- ZrScCa₂N₄ (space group P-3m1, trigonal): ML-DFT-r2SCAN volume 13.0 Å³/atom